W2F [P63/mmc], (0001) surface; ML-r²SCAN; WF: 5.11 eV